Compound	Symmetry	Case	Functional	Surface energy per unit area [J/m2]
Y3Se3S	I4_132, no. 214	(1 1 0) surface plane	ML-r2SCAN	0.70